Estimates, from a fitted model

# ML-estimated highest Γ-point phonon frequency [cm⁻¹]
DyAsW3O13 1055
Mo6Eu2H36SeS42 2034
Cu0.57Sn0.43 215
Pb2Ni3Mg3F16 561
aluminum tungstate 1039
PbW2O8 994
Ag3SbO4 [P-421c, No. 114] 649
Au2Ag2BaSe5S2 339
Pb0.35Sn0.35In0.3Se0.04Te0.96 81.7
WNiS4 [P2/c, No. 13] 459
Sc4CSe4 [Cmc21] 467
CsClF6 [R-3, No. 148] 679